Machine-learning estimates, not calculations

BaAgSb(10-10) covered by Cs2PtCl6(110) by surrogate r2SCAN+rVV10 → interface separation energy 0.9 J/m^2
Pnma TiSi(210) on Pm-3m CsPbF3(100) by surrogate r2SCAN+rVV10 (remark: this method failed a lab check: work of separation) → interface separation energy 1 J/m^2
SrTa2O6(100) covered by K2SiF6(110) by surrogate r2SCAN+rVV10 → interface separation energy 0.7 J/m^2
CsF(100) covered by δ-NbN(100) by surrogate r2SCAN+rVV10 (remark: this method failed a lab check: work of separation) → interface separation energy 0.5 J/m^2
BiInO3(010) covered by NaBr(100) by surrogate r2SCAN+rVV10 → interface separation energy 0.5 J/m^2
Fm-3m TaN(100) on Cmce Ba5Sb4(201) by surrogate r2SCAN+rVV10 (remark: this method failed a lab check: work of separation) → interface separation energy 1 J/m^2
Al(100) covered by CuAl(001) by surrogate r2SCAN+rVV10 → interface separation energy 3.1 J/m^2
Ba2BiSbO6(10-14) covered by WC(10-10) by surrogate r2SCAN+rVV10 (remark: this method failed a lab check: work of separation) → interface separation energy 1.6 J/m^2
Pm-3m Ba3SnO(110) on P63mc AlN(11-20) by surrogate r2SCAN+rVV10 (remark: this method failed a lab check: work of separation) → interface separation energy 0.9 J/m^2
Zr(0001) on top of ruthenium diboride-structured RuB2(110) by surrogate r2SCAN+rVV10 (remark: this method has passed no lab check, and failed one on pairs that react) → work of interfacial separation per unit area 5.1 J/m^2
BaHBr(001) covered by ScB2(10-11) by surrogate r2SCAN+rVV10 (remark: this method failed a lab check: work of separation) → interface separation energy 0.8 J/m^2
hexagonal CdSe(11-20) covered by SrTiO3(110) by surrogate r2SCAN+rVV10 → interface separation energy 0.4 J/m^2